Output of a DFT surrogate for known or invented materials:

According to ML-r²SCAN, the (21-31) facet of Ca2Si (No. 189) has an E_surf of 0.82 J m⁻².

According to ML-r²SCAN+rVV10, the (100) facet of BaEuMgSb2 (No. 99) has an E_surf of 0.76 J m⁻².

At the ML-r²SCAN+rVV10 level, the (010) facet of Cu2S3 (No. 43) shows an E_surf of 0.35 J m⁻².

According to ML-r²SCAN+rVV10, the (10-1) surface of BaPd2SnBi (P21/m) has an E_surf of 0.90 J m⁻².